Estimated by a model fitted to DFT

α-Al2O3 (space group R-3c, rhombohedral), O-site vacancy complexed with interstitial Cu (V_O–Cu_i) by ML-predicted HSE06 (remark: shallow levels aren't counted) => transition level below conduction band (-1/-3) 0.09 eV
monoclinic HfO2 (space group P21/c), B on Hf's site next to C on Hf's site by ML-estimated HSE06 (remark: shallow levels aren't counted) => transition level below conduction band (-4/-5) 0.3 eV
cuprite Cu2O, Ag-on-Cu substitution complexed with interstitial Co (Ag_Cu–Co_i) by ML-predicted HSE06 (remark: shallow levels aren't counted) => transition level below conduction band (+2/+1) 1.61 eV
ZnO, C-on-O substitution complexed with a Se-on-O substitution (CO–SeO) by ML-HSE06 (remark: shallow levels aren't counted) => transition level below conduction band (+2/+1) 1.55 eV
4H-SiC (space group P6_3mc, hexagonal), B-on-C substitution complexed with an In-on-Si substitution (BC–InSi) by ML-estimated HSE06 (remark: shallow levels aren't counted) => transition level below conduction band (0/-1) 2.02 eV
A-La2O3, Ag-on-La substitution complexed with an O-site vacancy (AgLa–VO) by ML-HSE06 (remark: shallow levels aren't counted) => transition level below conduction band (+1/0) 4.28 eV
h-BN (space group P63/mmc), F on N's site next to interstitial Li by ML-HSE06 (remark: shallow levels aren't counted) => transition level below conduction band (+3/+2) 4.28 eV
rutile GeO2, C-on-O substitution complexed with a Ge-site vacancy (CO–VGe) by ML-predicted HSE06 (remark: shallow levels aren't counted) => transition level below conduction band (+2/0) 1.28 eV
alpha-quartz SiO2 (space group P3221), interstitial C next to interstitial N by estimated HSE06 (remark: shallow levels aren't counted) => transition level below conduction band (-1/-3) 0.68 eV
beta-Si3N4 (space group P6_3/m, hexagonal), Hf-on-Si substitution complexed with a P-on-Si substitution (HfSi–PSi) by ML-HSE06 (remark: shallow levels aren't counted) => transition level below conduction band (+1/-1) 2.15 eV
GaP, interstitial Mn complexed with interstitial Na (Mn_i–Na_i) by ML-HSE06 (remark: shallow levels aren't counted) => transition level below conduction band (+1/0) 0.37 eV
zinc-blende ZnSe (space group F-43m), Al on Zn's site next to a vacancy of Zn by ML-predicted HSE06 (remark: shallow levels aren't counted) => transition level below conduction band (0/-1) 2.04 eV
rutile TiO2 (space group P4_2/mnm, tetragonal), B-on-Ti substitution complexed with an I-on-O substitution (BTi–IO) by ML-estimated HSE06 (remark: shallow levels aren't counted) => transition level below conduction band (+2/0) 2.51 eV
beta-Ga2O3 (space group C2/m), vacancy of O next to interstitial Ga by ML-estimated HSE06 (remark: shallow levels aren't counted) => transition level below conduction band (+5/+3) 2.71 eV
AlN, Nb-on-Al substitution complexed with interstitial K (Nb_Al–K_i) by estimated HSE06 (remark: shallow levels aren't counted) => transition level below conduction band (0/-1) 0.75 eV